Estimates for ideal, clean interfaces

| Formula | Method | Remark | Result |
|---|---|---|---|
| orthorhombic Ta5B6(010) on rhombohedral BaSiF6(10-10) | estimated r2SCAN+rVV10 | this method failed a lab check: work of separation | work per unit area to separate the interface into two free surfaces 0.45 J/m² |
| hexagonal Nb2GaC(0001) on cubic ZnSe(111)A | estimated r2SCAN+rVV10 | this method failed a lab check: work of separation | work per unit area to separate the interface into two free surfaces 2.27 J/m² |
| ilmenite-type ZnTiO3(10−14)–Al(111) interface | estimated r2SCAN+rVV10 | this method failed a lab check: a work of adhesion's change between two substrates | reversible work per unit area to separate the interface into two free surfaces 1.27 J/m² |
| hexagonal NiSb(10-10) on cubic YIr2(100) | estimated r2SCAN+rVV10 | - | work per unit area to separate the interface into two free surfaces 2.91 J/m² |
| tetragonal W5Si3(110) on L10 NbIr(101) | estimated r2SCAN+rVV10 | - | work per unit area to separate the interface into two free surfaces 4.68 J/m² |
| lithium niobate-type LiTaO3(10−10)–Al3Sc(111) interface | estimated r2SCAN+rVV10 | this method failed a lab check: a work of adhesion's change between two substrates | reversible work per unit area to separate the interface into two free surfaces 1.28 J/m² |
| trigonal TiTe2(0001) on tetragonal PbTiO3(210) | estimated r2SCAN+rVV10 | this method failed a lab check: work of separation | work per unit area to separate the interface into two free surfaces 0.33 J/m² |
| cubic SrHg(100) on orthorhombic RuP2(101) | estimated r2SCAN+rVV10 | this method failed a lab check: work of separation | work per unit area to separate the interface into two free surfaces 2.21 J/m² |
| bcc Na(100) on hexagonal Ru2B3(10-10) | estimated r2SCAN+rVV10 | - | work per unit area to separate the interface into two free surfaces 1.57 J/m² |
| B-terminated aluminium diboride-type HfB2(0001)–Ga(010) interface | estimated r2SCAN+rVV10 | this method has passed no lab check, and failed one on pairs that react | reversible work per unit area to separate the interface into two free surfaces 2.99 J/m² |
| Cmcm ZrSi2(001) on P42/nmc ZrO2(001) | estimated r2SCAN+rVV10 | this method failed a lab check: work of separation | work per unit area to separate the interface into two free surfaces 1.5 J/m² |
| cubic InP(110) on cubic ZrOS(110) | estimated r2SCAN+rVV10 | - | work per unit area to separate the interface into two free surfaces 1.31 J/m² |
| Pm-3m LaPd3(100) on Pm-3n Mo3Si(110) | estimated r2SCAN+rVV10 | - | work per unit area to separate the interface into two free surfaces 4.11 J/m² |
| Fm-3m Cu(111) on P-421c Pd4S(100) | estimated r2SCAN+rVV10 | - | work per unit area to separate the interface into two free surfaces 3.33 J/m² |
| Fm-3m Fe3Al(100) on Pm-3m LiTl(110) | estimated r2SCAN+rVV10 | - | work per unit area to separate the interface into two free surfaces 1.88 J/m² |
| cubic TiW(100) [bcc (100)] on cubic LaMg2(110) | estimated r2SCAN+rVV10 | - | work per unit area to separate the interface into two free surfaces 2.34 J/m² |
| α-Ti2Se(110) on tetragonal Nb3B2(100) | estimated r2SCAN+rVV10 | - | work per unit area to separate the interface into two free surfaces 4.41 J/m² |
| P-3m1 Pd3P2S8(0001) on P-3m1 MgAl2C2(0001) | estimated r2SCAN+rVV10 | - | work per unit area to separate the interface into two free surfaces 0.43 J/m² |
| CsCl-type YbIn(110) on cubic CoSi(110) | estimated r2SCAN+rVV10 | - | work per unit area to separate the interface into two free surfaces 2.39 J/m² |
| ruthenium diboride-type OsB2(210)–Ir(001) interface | estimated r2SCAN+rVV10 | this method has passed no lab check, and failed one on pairs that react | reversible work per unit area to separate the interface into two free surfaces 4.37 J/m² |
| tetragonal CuAu(001) on orthorhombic TiSi(110) | estimated r2SCAN+rVV10 | - | work per unit area to separate the interface into two free surfaces 3.45 J/m² |
| orthorhombic TiP2S6(100) on cubic BaO(100) | estimated r2SCAN+rVV10 | - | work per unit area to separate the interface into two free surfaces 0.32 J/m² |
| hexagonal MoSe2(0001) on cubic Ba2MgWO6(111) | estimated r2SCAN+rVV10 | - | work per unit area to separate the interface into two free surfaces 0.44 J/m² |
| Pm-3m RbGeI3(110) on F-43m ScNiSb(110) | estimated r2SCAN+rVV10 | - | work per unit area to separate the interface into two free surfaces 1.27 J/m² |
| Cmcm ScSi(010) on F-43m GaP(100) | estimated r2SCAN+rVV10 | this method failed a lab check: work of separation | work per unit area to separate the interface into two free surfaces 2.06 J/m² |
| cubic V3Si(110) on L12 ScRh3(111) | estimated r2SCAN+rVV10 | - | work per unit area to separate the interface into two free surfaces 4.94 J/m² |
| hexagonal K3P(10-10) on Ruddlesden-Popper Ca3Ti2O7(110) | estimated r2SCAN+rVV10 | - | work per unit area to separate the interface into two free surfaces 0.9 J/m² |
| hexagonal BaAg5(10-10) on β-Ta2N(11-2-1) | estimated r2SCAN+rVV10 | - | work per unit area to separate the interface into two free surfaces 2.26 J/m² |
| tetragonal WSi2(001) on hexagonal HfB2(0001) | estimated r2SCAN+rVV10 | - | work per unit area to separate the interface into two free surfaces 4.97 J/m² |
| I4/mcm CuAl2(110) on I222 Ag2BaSnSe4(010) | estimated r2SCAN+rVV10 | this method failed a lab check: work of separation | work per unit area to separate the interface into two free surfaces 1.05 J/m² |
| cubic Tl2PtCl6(100) on tetragonal BaTe2(112) | estimated r2SCAN+rVV10 | - | work per unit area to separate the interface into two free surfaces 0.43 J/m² |
| TaN(10-11) [P-6m2] on cubic ZnSe(110) | estimated r2SCAN+rVV10 | this method failed a lab check: work of separation | work per unit area to separate the interface into two free surfaces 2.38 J/m² |